Within ML-r2SCAN+rVV10 and PBEsol+U, Mn4Bi3TeS8F4 in Pnma is found to have a high-frequency dielectric constant of 10.5. Zn3MgS4 in No. 160 was studied in ML-r2SCANh, where its high-frequency dielectric constant equals 4.75. Within ML-HSE06, ScAl13Ga5As18P in No. 146 is found to have a high-frequency dielectric constant of 8.8. Within ML-r2SCAN+U and HSE06, Na2ZnYF7 in No. 74 is found to have a high-frequency dielectric constant of 1.96. Within ML-HSE06, TlYS2 in No. 166 is found to have a high-frequency dielectric constant of 6.37. CoSnMoO6 in No. 163 was studied in ML-HSE06, where its high-frequency dielectric constant equals 5.33. Within ML-r2SCAN+U and HSE06, AgInP2O7 in No. 14 is found to have a high-frequency dielectric constant of 2.81. Within ML-HSE06, NbO(AsO4) in No. 62 is found to have a high-frequency dielectric constant of 3.54. Hf5Si2Ge3Mo5O30 in No. 102 was studied in ML-HSE06, where its high-frequency dielectric constant equals 4.79. Within ML-HSE06, Sr3Sn2O7 in No. 139 is found to have a high-frequency dielectric constant of 3.60. Os2Al2Si in No. 107 was studied in ML-r2SCAN, where its r2SCAN electronic dielectric constant equals 16.3. MgZnBi4F16 in No. 1 was studied in ML-HSE06, where its high-frequency dielectric constant equals 2.85. Within ML-r2SCAN, GaSb3(PO4)6 in R3 is found to have a high-frequency dielectric constant of 2.78. CuScHfGe2Se6 in No. 31 was studied in ML-r2SCAN and r2SCAN+rVV10, where its high-frequency dielectric constant equals 12.1. BaCuTeF in No. 129 was studied in ML-r2SCAN, where its high-frequency dielectric constant equals 6.03. Within ML-HSE06, Cs2MnFe(CN)6 in No. 225 is found to have a high-frequency dielectric constant of 2.96. Within ML-r2SCAN, La2WO5(O2) in No. 19 is found to have a r2SCAN electronic dielectric constant of 4.41. C8H16CuN4O2 in No. 2 was studied in ML-r2SCAN, where its high-frequency dielectric constant equals 2.78. CuY5Se8 in No. 216 was studied in ML-HSE06, where its high-frequency dielectric constant equals 6.00. Mn2WSe4 in I-42m was studied in ML-r2SCAN and r2SCAN+rVV10, where its high-frequency dielectric constant equals 7.98. Co3Fe2O7 in No. 36 was studied in ML-r2SCAN+U and HSE06, where its high-frequency dielectric constant equals 6.95. Within ML-HSE06, CaAg3Ta11O30 in No. 146 is found to have a high-frequency dielectric constant of 4.74. Within ML-r2SCAN and HSE06, EuScSbBrO4 in No. 2 is found to have a high-frequency dielectric constant of 4.28. Li2PbO2 in No. 139 was studied in ML-HSE06, where its high-frequency dielectric constant equals 4.72.